Crystal	Method	Result
SiO2 (101) (P41212)/Sr2In2O5 (100) (Ima2)	ML-r2SCAN+rVV10 with HSE06 band edges	VBO (SiO2 relative to Sr2In2O5) -3.17 eV
MgBr2 (0001) (P-3m1)/Ba3Nb2O8 (0001) (R-3m)	ML-r2SCAN+rVV10 with HSE06 band edges	VBO (MgBr2 relative to Ba3Nb2O8) -2.26 eV
CuFeO2 (11-20) (R-3m)/SrTiO3 (100) (Pm-3m)	ML-r2SCAN+rVV10 with HSE06 band edges	VBO (CuFeO2 relative to SrTiO3) 1.73 eV
CaBr2 (100) (Pnnm)/AlF3 (0001) (R-3c)	ML-r2SCAN+rVV10 with HSE06 band edges	VBO (CaBr2 relative to AlF3) 4.59 eV